Surrogate-model predictions

{"compound": "V3Ge(110)/HoRh(110) junction", "method": "ML-estimated r²SCAN+rVV10", "W_sep [J/m2]": 3.95}
{"compound": "Immm LiC(011) on Fm-3m NaI(100)", "method": "ML-estimated r²SCAN+rVV10", "W_sep [J/m2]": 0.27}